Y5Ga2As [I4/mcm] / ML-r2SCAN / formation enthalpy: -0.8 eV per atom
NaSmTiCr2S7 [No. 139] / ML-r2SCAN / B0: 71 GPa